Properties predicted by machine learning:

crystal; functional; remark; electron barrier from the first layer into the second [eV]
Al0.375Ga0.625As0.875P0.125/AlAs0.75Sb0.25 heterojunction grown on InP(001); ML-HSE06 + SOC; this method failed a lab check; 0.09
In0.5Al0.375Ga0.125As/In0.625Al0.375P heterojunction grown on GaAs(001); ML-HSE06 + SOC; this method failed a lab check; 0.31
In0.0625Al0.9375As0.1875P0.8125/In0.375Ga0.625P heterojunction grown on GaAs(110); ML-HSE06 + SOC; this method failed a lab check; 0.25
In0.5625Ga0.4375As/InAs0.3125P0.6875 heterojunction grown on GaSb(001); ML-HSE06 + SOC; this method failed a lab check; 0.26
Al0.1875Ga0.8125N/Mg0.3125Zn0.6875O on GaN(0001); ML-HSE06 + SOC; this method failed a lab check; -0.17
InAs0.4375P0.5625/MgSe0.75Te0.25 heterojunction grown on InP(001); ML-HSE06 + SOC; this method failed a lab check; 1.01
InAs0.125P0.875/Zn0.375Mg0.625S0.4375Se0.5625 heterojunction grown on InP(001); ML-HSE06 + SOC; this method failed a lab check; 0.70
HgO/Mg0.0625Zn0.9375O on GaN(10−10); ML-HSE06 + SOC; this method failed a lab check; 0.96